Values estimated by a neural network (not simulated directly).

We ran ML-r2SCAN+rVV10 with HSE06 band edges on a film of orthorhombic Zn2SnO4 (100) [spinel (110)] on orthorhombic GdScO3 (110) (remark: 4f levels left out) and found that its valence offset (film less substrate) is 0.32 eV. When amorphous Si57P34Al9 oxide is calculated with ML-r2SCAN+rVV10 (remark: a learned potential made the glass), the density is 2.33 g/cm³. We ran an ML model of a learned potential on non-crystalline Mg0.59Si0.33Al0.04Ti0.04O1.39 and found that its density is 2.79 g/cm³. We ran ML-r²SCAN on the dilute limit of Ru doping in Se in P63/mmc, no. 194 and found that its heat of solution from its element is -0.23 eV.